Estimates, from a fitted model

For each compound: ML-estimated modulus of rigidity [gigapascals]; ML-estimated atomic volume [Å³]; ML-estimated room-temperature thermal conductivity [W m⁻¹ K⁻¹]
Cd3As1.2P0.8 | 22 24.3 1.65
In6Be4Zr9Ba2N22 | 90 12.86 3.46
CdAl2Sm2O7 | 90 11.41 2.57
CdSn2 | 12 26.0 32.6
Zn0.02Be0.98Mg2SnS4 | 31 19.66 1.46
CeCd0.665Zn0.035Sb2 | 30 28.2 1.80
Ag3AlF6 | 19 13.07 1.02
Ce2Pt2O7 | 70 12.73 5.5
Li2N3I | 10 18.15 2.10
VGaH2O5 | 41 10.18 2.98
Co2SiOs | 100 11.77 37.4
AgBr0.75I0.25 | 6.7 27.3 0.294
YN2 | 80 12.13 13.8
divanadium trisulfide | 49 16.32 3.06
Bi3TaO7 | 50 14.67 0.97
Cr2CO | 130 9.23 12.1
Gd2SrAl1.9Ru0.1O7 | 110 11.46 3.39
Ti3Si0.9Ge0.1C2 | 140 12.01 36.5
Sc2Si2Se7 | 20 24.7 2.23
Pnma SrCdGe | 31 25.9 1.50
Pd2AlMn | 42 14.63 39.7
Ba2O | 6.1 41.3 5.4
NbCrMo | 71 15.49 33.7